These calculated values have been blurred a little, so none is exact.

[approximate r2SCAN] The shift of the band offsets (GaAs less Ge) for interstitial oxygen at the interface of GaAs grown on (110)-oriented germanium (1.46·10¹⁴ at./cm²) is about 0.03 eV.
Approximate r2SCAN | the Mg(Hf)-W(Hf) associate in ordered Hf0.5Zr0.5O2 (Pc, ordered alloy) (remark: some electrons of Mg_Hf–W_Hf(-5) may be the host's own; Mg_Hf–W_Hf(-5) may not be converged; some electrons of Mg_Hf–W_Hf(-6) may be the host's own; Mg_Hf–W_Hf(-6) may not be converged) | transition level above valence band (-5/-6) | 4.0 eV
At the approximate HSE06 level, the metastable transition level below conduction band (-1/-2) for the C(N)-P(Si) associate in β-silicon nitride is 1.26 eV.
With approximate HSE06, the migration barrier (in all three dimensions) for Zr(i) diffusion in gallium antimonide (q=+1, unpaired electrons: 3) (remark: If the spin changes on the way, to 1 unpaired electrons, the barrier in r2SCAN could be as low as 1.47 eV) is about 1.91 eV.
With approximate HSE06, the segregation energy (from the interior of Si0.5Ge0.5) for Al in place of Ge or Si at the interface of Si0.5Ge0.5 on Si(111) (1.95×10¹⁴ per cm²) (remark: the alloy is an ordered stand-in) is about 0.1 eV.
Approximate r2SCAN predicts the valence band offset (GaAs less Ge) for the GaAs/Ge(001) interface to be -0.71 eV.
Approximate HSE06 predicts the binding energy (positive if they attract) (between neutral defects) for the Bi(Si)-N(Si) associate in silicon to be 1.81 eV.
Approximate r²SCAN+rVV10 with HSE06 band edges | cubic zirconium oxysulfide (110) with a rhombohedral sodium lutetium sulfide (10-14) overlayer | valence offset (film less substrate) | about 0.1 eV
For a system consisting of H in an interfacial interstitial site of the Ge-on-Si(001) heterostructure (1.69·10¹⁴ at./cm²), the approximate r2SCAN segregation energy (from the interior of Ge) is about -0.23 eV.
Question: For Sn(i) diffusion in hexagonal lanthanum oxide (q=0), what is the migration barrier (within the (0 0 1) plane) in approximate r2SCAN? Answer: about 0.5 eV.
